Machine-learning estimates, not calculations

compound & case & method & migration energy [eV] \\
\hline
4H-SiC & Li_Si with a neighbouring V_Si in the +1 charge state & ML-HSE06 & 4.36 \\